However they are worded, all statements below give machine-learned estimates of the named method's results, not calculations or measurements. Some random noise has been added.

Next is an interstitial Ag atom at the plane of contact between LaSi2 and Ge(001) (remark: an idealized interface), where ML-estimated r2SCAN puts the solute segregation energy (energy with the dopant at its preferred interface site less that with it in the semiconductor) at -2.5 eV.
The entry for the Ir/Si(111) interface with As occupying one Si site (remark: an idealized interface) records the ML-estimated r2SCAN energy of segregation (dopant at the optimal interface site minus dopant in the semiconductor) as -0.9 eV.
Based on ML-estimated r2SCAN, the dopant segregation energy (positive if the dopant prefers the semiconductor interior to every interface site) for a single Na interstitial at the TaSi2 (CrSi2 type)/Ge(110) interface (remark: an idealized interface) is estimated at about -1.9 eV.
For the segregation energy (final minus initial energy as the dopant leaves the semiconductor interior for the best interface site) of As occupying one Si site at the boundary between Si(111) and a film of PtSn (remark: an idealized interface), ML-estimated r2SCAN yields -1.0 eV.
The table lists the ML-estimated r2SCAN interfacial dopant segregation energy for a single Li interstitial at the Si(001) face beneath a layer of amorphous SnO2 (remark: an idealized interface; a learned potential made the glass) as about -2.5 eV.
For substitutional Si at an interface site in the Rh2Ge/Ge(111) stack (remark: an idealized interface), the interfacial dopant segregation energy expected from ML-estimated r2SCAN is about -0.6 eV.
The interface segregation energy (lowest-energy interface site minus semiconductor bulk site) obtained with ML-estimated r2SCAN for interstitial Ti at the TiGe2 (C54)/Si(111) interface (remark: an idealized interface) is -1.2 eV.
Property: dopant segregation energy (positive if the dopant prefers the semiconductor interior to every interface site); system: S substituting for Si placed at the Re (hcp)-on-Si(111) interface (remark: an idealized interface); ML-estimated r2SCAN value: about -1.9 eV.
The ML-estimated r2SCAN prediction for the segregation energy (negative when the best interface site is more stable than a site inside the semiconductor) of Sb on Si(110) with interstitial Zr at the interface (remark: an idealized interface) is -1.74 eV.
In the case of substitutional Si on the Ge site at the plane of contact between Tl and Ge(001) (remark: an idealized interface), the dopant segregation energy from ML-estimated r2SCAN is about -0.2 eV.
The short answer is that the ML-estimated r2SCAN best-site segregation energy (interface minus semiconductor interior) for one Au atom in an interstitial position at the V3Ir (relaxed from COD 1523683)/Si(001) interface (remark: an idealized interface) is -2.9 eV.
For a system consisting of a single Be atom replacing Si at the interface that Si(111) forms with NbO (remark: an idealized interface), the ML-estimated r2SCAN minimum segregation energy (interface minus semiconductor interior, at the most favourable site) is about -2.53 eV.
This section concerns one Mg atom in place of a host Ge atom at the HfGe/Ge(110) interface (remark: an idealized interface), whose segregation energy (minimum dopant energy over interface sites minus its energy within the semiconductor) in ML-estimated r2SCAN is -0.9 eV.
ML-estimated r2SCAN | B occupying one Si site at an interface site in the LaRh3/Si(111) stack (remark: an idealized interface) | best-site segregation energy (interface minus semiconductor interior) | -1.0 eV
What does ML-estimated r2SCAN give for the segregation energy (best interface site versus semiconductor bulk, negative values favour pile-up) of an interstitial Pt atom at the buried interface of La-covered Ge(110) (remark: an idealized interface)? about -3.5 eV.
Note on Al substituting for Si at the boundary between Si(110) and a film of TaPt3 (relaxed from COD 1523695) (remark: an idealized interface): energy of segregation (dopant at the optimal interface site minus dopant in the semiconductor) with ML-estimated r2SCAN is -1.8 eV.
